Rough figures, taken from calculations and perturbed at random

We ran approximate HSE06 on a missing hafnium atom beside a Ti_Hf substitution in polar orthorhombic HfO2 (remark: the host may rearrange around Ti_Hf–v_Hf(-1); Ti_Hf–v_Hf can rearrange into a lower defect; the host may rearrange around v_Hf(-1); v_Hf can rearrange into a lower defect) and found that its stabilization energy of the pair in Ti_Hf(0) + v_Hf(-1) → Ti_Hf–v_Hf(-1) is 0.18 eV.